Estimates, from a fitted model

Columns: ML-estimated work function [eV]; ML-estimated enthalpy of formation from the elements [eV/atom]; ML-estimated Debye temperature [K]; ML-estimated heat conductivity [W/(m K)]; ML-estimated atomic volume [Å^3]
AuB$_{6}$, 5.3, -0.01, 629, 37.4, 8.64
Cd$_{3}$Ti, 4.1, -0.05, 240, 36.0, 19.75
SbPt2, 4.9, -0.36, 201, 14.3, 17.68
H$_{6}$SiCNCl$_{3}$, 5.0, -0.66, 222, 1.30, 14.65
BaAg$_{1.8}$Br$_{0.2}$, 2.8, -0.44, 153, 15.7, 28.9
Co$_{2}$RbAs$_{2}$, 1.4, -0.40, 251, 11.3, 20.3
Mn$_{3}$S$_{4}$, 4.9, -0.85, 318, 2.29, 18.64
Ca$_{0.2}$Na$_{0.8}$, 2.7, 0.00, 165, 86, 41.0
Al$_{3}$Dy, 4.0, -0.45, 402, 47.6, 19.27
CH$_{6}$NGeBr$_{3}$, 4.8, -0.43, 175, 0.96, 16.18
Mg0.7Cr2.3O4, 5.0, -2.56, 658, 8.8, 10.09
CuSiSe$_{2}$, 5.4, -0.42, 247, 2.41, 21.6
HoB$_{6}$, 4.6, -0.44, 614, 42.6, 9.71
Co$_{6}$Sr, 3.3, 0.03, 338, 21.0, 14.35
Pb$_{3}$Nb$_{5}$, 4.1, -0.04, 227, 7.2, 20.0
MnAsS$_{3}$, 5.4, -0.53, 251, 2.80, 21.2